Task: estimate the ML-r2SCAN+rVV10 result for hexagonal lanthanum(0001) deposited on rhombohedral Ba2BiSbO6(10-14) (remark: this method failed a lab check).
Answer: separation work 3.2 J/m^2

Q: What does ML-r²SCAN give for tetragonal Mg14AlSn (I4/mmm, tetragonal)?
A: The free-carrier plasma frequency is 6.1 eV.